Estimates, from a fitted model

Each compound, then its ML-estimated thermal conductivity [W/(m K)]
Zn6SbP3 | 2.38
Al5La4O16Sb | 2.33
SrMg2As2 | 5.8
K2YLaF8 | 2.74
Cd2Si | 7.4
Sc0.44Yb1.56Si2O7 | 3.88
K2Sr3Ge3As6 | 1.32
Li16Ta2N8O | 3.54
MnZrSe3 (R-3, No. 148) | 1.79
Ca6Ho3In2P9 | 1.86
Ba4HoB3O10 | 1.54
ScReN | 23.5
C2S3Br | 2.13
BaSr5WO9 | 1.30
Cd2TeSe | 3.36
AlSFe2 | 11.7
CuIrSeO | 3.61
LaV2Co2Ge2B4 | 9.5
KPrSi2O6 (C2/c, No. 15) | 1.86
KRb3Se2 | 1.52
TlAlTe2 (I4/mcm, No. 140) | 0.61
Na2Te2P | 0.90
LiTmGeO4 | 4.34
ZnGa2GeSe6 | 1.61
Na2Zn3Si5O14 | 2.56
Cd0.95Be0.05Se | 3.67
Sm3Bi5O12 | 1.40
IrSi2 (Pnma, No. 62) | 23.0
TeCoBi (F-43m, No. 216) | 2.62
Hf2As2Ni (P63/mmc, No. 194) | 6.6
La5Sn2Sb2 | 1.44
TlSmSe2 | 1.04